Properties predicted by machine learning for possibly hypothetical materials (not simulated directly)

Al₀.₈₁₂₅Ga₀.₁₈₇₅Sb/GaAs₀.₀₆₂₅Sb₀.₉₃₇₅ interface, pseudomorphic on InP(001) by ML-HSE06 + SOC (remark: this method failed a lab check) → conduction-band offset (GaAs₀.₀₆₂₅Sb₀.₉₃₇₅ minus Al₀.₈₁₂₅Ga₀.₁₈₇₅Sb) 0.00 eV
AlAs0.375P0.625/In0.1875Al0.8125P on AlP(001) by ML-HSE06 + SOC (remark: this method failed a lab check) → conduction-band offset (In₀.₁₈₇₅Al₀.₈₁₂₅P minus AlAs₀.₃₇₅P₀.₆₂₅) 0.05 eV